Output of a DFT surrogate for known or invented materials

ML-r²SCAN+rVV10 with HSE06 band edges run on TiPtGe(110) on a strontium selenide (100) substrate finished: VBO (film − the substrate) = 1.73 eV
ML-r²SCAN+rVV10 with HSE06 band edges run on gallium(II) sulfide (0001) on an Ag₂BaSnS₄(100) substrate finished: VBO (film − the substrate) = -0.82 eV
ML-r²SCAN+rVV10 with HSE06 band edges run on lead selenide (100) on a Li₂AgSb(110) substrate finished: VBO (film − the substrate) = -1.24 eV
ML-r²SCAN+rVV10 with HSE06 band edges run on F-43m AlSb(110) on F-43m ZnSe(110) finished: VBO (film − the substrate) = 1.21 eV
ML-r²SCAN+rVV10 with HSE06 band edges run on VFeSb(110) on a cubic lanthanum aluminate (110) substrate finished: VBO (film − the substrate) = 3.33 eV
ML-r²SCAN+rVV10 with HSE06 band edges run on ferroelectric orthorhombic hafnium oxide (210) on an AlInP₂(112) [zincblende (110)] substrate finished: VBO (film − the substrate) = -3.08 eV
ML-r²SCAN+rVV10 with HSE06 band edges run on iron monosilicide (100) on a ScB₃(001) (P4₂/mnm) substrate finished: VBO (film − the substrate) = -0.20 eV
ML-r²SCAN+rVV10 with HSE06 band edges run on bismuth oxyfluoride (001) on a GeAsSe(001) substrate finished: VBO (film − the substrate) = -1.34 eV
ML-r²SCAN+rVV10 with HSE06 band edges run on I4/mmm XeF2(211) on F-43m HoNiSb(110) (remark: 4f levels left out) finished: VBO (film − the substrate) = -2.27 eV
ML-r²SCAN+rVV10 with HSE06 band edges run on Pca21 ZrO2(100) on I-42d AgAlSe2(101), fit 2 finished: VBO (film − the substrate) = -3.03 eV
ML-r²SCAN+rVV10 with HSE06 band edges run on lead chloride (100) on a calcium metaantimonate (10-12) substrate finished: VBO (film − the substrate) = 1.26 eV
ML-r²SCAN+rVV10 with HSE06 band edges run on hexagonal boron nitride (0001) on a lead tetrafluoride (001) substrate finished: VBO (film − the substrate) = 3.34 eV
ML-r²SCAN+rVV10 with HSE06 band edges run on barium nickelate (10-10) on a boron subarsenide (0001) substrate finished: VBO (film − the substrate) = -0.75 eV
ML-r²SCAN+rVV10 with HSE06 band edges run on Pbam PbZrO3(100) on P-62m CaP(10-10) finished: VBO (film − the substrate) = -1.87 eV
ML-r²SCAN+rVV10 with HSE06 band edges run on antimony telluride (0001) on a thorium dioxide (111) substrate finished: VBO (film − the substrate) = 2.09 eV
ML-r²SCAN+rVV10 with HSE06 band edges run on cadmium bromide (0001) [4H polytype] on a magnesium fluoride (110) substrate finished: VBO (film − the substrate) = 3.66 eV